Source of all values: a machine-learned model estimating the named method's output, not calculations or measurements. Some random noise has been added.

Applied to the platinum (111)/zirconia (001) (tetragonal zirconia type) interface with P at an areal density of 9.0 nm^-2 (remark: this method failed a lab check: a work of adhesion's change between two substrates), surrogate r²SCAN+rVV10 gives the work of separation after relaxation as about 0.7 J/m2.
Surrogate DFT-r2SCAN puts the work of separation after relaxation for the thallium (0001)/Zr-terminated 211 MAX-type zirconium tin carbide (0001) interface with 8.7e14 atoms/cm² of N (remark: not checked against measurements) at about 0.3 J/m2.
The relaxed separation work (lower of the values for leaving the impurity on the film or on the substrate) that surrogate r²SCAN+rVV10 assigns to silver (111) on pseudobrookite-type tantalum(V) nitride (110) with 12.5 atoms/nm² of B trapped beneath the film (remark: this method failed its lab check) is 1.70 J/m2.
The film-substrate work of separation (including relaxation, with the impurity remaining on the surface where it is more stable) for hafnium oxide (101) (tetragonal zirconia type) coated with iridium (111), with Cl impurities at 6.7e14 cm⁻² at the boundary (remark: this method failed a lab check: a work of adhesion's change between two substrates), according to surrogate r²SCAN+rVV10, is 0.43 J/m2.
What does surrogate DFT-r2SCAN give for the work of separation (relaxed, with the impurity staying on whichever surface gives the lower energy) of a layer of cobalt aluminide (110) on a substrate of rock salt-type titanium carbide (001) with 1.8 atoms of P per square nanometre sandwiched between them (remark: not checked against measurements)? 2.1 J/m2.
Next is β-YF3-type yttrium fluoride (001) coated with osmium (0001), with 10.3 atoms/nm² of Mn at the boundary (remark: not checked against measurements), where surrogate DFT-r2SCAN puts the relaxed work of separation at 1.1 J/m2.
Going by surrogate r²SCAN+rVV10, the work of separation for cadmium (0001) deposited over 1.2e15 atoms/cm² of Zr on silicon carbide (110) (zinc blende type) (remark: this method failed its lab check) should be about 2.6 J/m2.
The entry for a layer of platinum (111) on a substrate of wurtzite-type zinc oxide (101̄0) with H at a coverage of 0.13 ML sandwiched between them (remark: not checked against measurements) records the surrogate DFT-r2SCAN relaxed work of separation (cost per unit area of detaching the film, with the impurity on the more favourable face) as 1.2 J/m2.
Property: relaxed separation energy per unit area; system: the gold (111)/A-type sesquioxide-type lanthanum oxide (0001) boundary decorated with 1.1e15 F atoms per square centimetre (remark: this method failed a lab check: a work of adhesion's change between two substrates); surrogate r²SCAN+rVV10 value: 0.28 J/m2.
